Rough figures, taken from calculations and perturbed at random.

The entry for the Al dopant occupying the Ge position surrounded by 7 Ti and 2 Si within amorphous Ti₀.₆₂(Si,Ge)0.38 in contact with Si₀.₅Ge₀.₅ (site 6 of sample 4) records the approximate HSE06 (VASP, unrelaxed, k points: 2) change in n-type Schottky barrier height as 0.0 eV.
Approximate HSE06 (VASP, unrelaxed) puts the change in n-type Schottky barrier height for S_Si at the a-Ti₀.₅₀Si₀.₅₀/Si contact (plane 4, site 6, 4 Si neighbours, wide sample 8) at about -0.41 eV.
In this work, the change in n-type Schottky barrier height for the Sn-doped a-Ti₀.₅₀Si₀.₅₀/Si contact (sample 17, dopant on Si site 11 in the film, coordination 7 Ti + 2 Si) at the approximate r²SCAN (VASP, relaxed, spin orbit: False) level is about 0.10 eV.
Applied to an amorphous Ti₀.₃₃(Si,Ge)0.67 contact on Si₀.₅Ge₀.₅ (sample 4) with the Ge atom at site 4 of layer 3 (coordinated to 1 Ti, 1 Ge and 3 Si) replaced by As, approximate HSE06+SOC gives the change in n-type Schottky barrier height as -0.3 eV.
The entry for silicon contacted by amorphous Ni₀.₅₀Si₀.₅₀ (sample 4) with As in place of Si at site 3 of plane 3 (4 neighboring Si atoms) records the approximate HSE06+SOC change in n-type Schottky barrier height as about -0.84 eV.
Approximate HSE06+SOC change in n-type Schottky barrier height for the As-doped a-Ti₀.₅₀Ge₀.₅₀/Ge contact (sample 2, dopant on Ge site 7 in the film, coordination 4 Ti + 1 Ge): 0.0 eV.
Method: approximate HSE06+SOC; property: change in n-type Schottky barrier height; structure: the Sn dopant occupying the Ge position surrounded by 4 Ni and 2 Si within amorphous Ni₀.₅₀(Si,Ge)0.50 in contact with Si₀.₅Ge₀.₅ (site 1 of sample 2); value: 0.02 eV.
Our approximate r²SCAN (VASP, relaxed, force limit: 0.02, k points: 4, spin orbit: False) estimate of the change in n-type Schottky barrier height for In for Si in plane 3 (site 4, with 1 Ti and 4 Si as neighbours) at a contact of amorphous Ti0.50Si0.50 on Si, sample 9 is 0.41 eV.
